Estimated by a model fitted to DFT

A nearest-neighbor B$_\text{Hf}$–Ca$_\text{Hf}$ pair in ordered Hf$_{0.5}$Zr$_{0.5}$O$_{2}$ (Pc) (alloy in an ordered configuration) was studied in ML-HSE06 (remark: shallow levels aren't counted), where its (-3/-5) transition level above the valence band equals 5.58 eV. Within ML-r²SCAN, W migration by the interstitial mechanism in SiC (P63mc) (4H, charge +3) is found to have a migration barrier of 2.19 eV. Vacancy-mediated Ta diffusion on the Ge sublattice in diamond-cubic Ge (q = +2) was studied in surrogate r²SCAN, where its migration barrier equals 1.61 eV. Within ML-HSE06, a nearest-neighbor Re$_\text{Ga}$–Vac$_\text{P}$ pair in zinc blende GaP (F$\bar{4}$3m) is found to have a pairing energy ((Re$_\text{Ga}$–Vac$_\text{P}$) (q = -3) formed from Re$_\text{Ga}$ (q = -1) + Vac$_\text{P}$ (q = -2), positive if bound) of 1.5 eV. Within ML-estimated HSE06, a nearest-neighbor F$_\text{P}$–P$_\text{In}$ pair in cubic InP (F$\bar{4}$3m) (remark: shallow levels aren't counted) is found to have a (+2/+1) double donor level below the conduction band of 0.38 eV. Within estimated HSE06, Si on Ga's site next to interstitial Mn in wurtzite GaN (P63mc) is found to have a pairing energy ((Si$_\text{Ga}$–Mn$_\text{i}$) (q = +1) formed from Si$_\text{Ga}$ (q = +1) + Mn$_\text{i}$ (q = 0), positive if bound) of 0.14 eV. Mg on Hf's site next to interstitial Mn in monoclinic HfO2 (P21/c) was studied in surrogate HSE06 (remark: shallow levels aren't counted), where its (+1/0) donor level above the valence band equals 2.63 eV. Within estimated HSE06, a nearest-neighbor C$_\text{Si}$–Mn$_\text{i}$ pair in diamond cubic Si (remark: shallow levels aren't counted) is found to have a (+1/0) donor level above the valence band of 0.84 eV.